ML estimates for possibly hypothetical materials (not calculations):

Compound, Method, Remark, Volumetric mass density [g/cc]
amorphous Zr55Sr45 oxide, ML-r2SCAN+rVV10, a learned potential made the glass, 4.89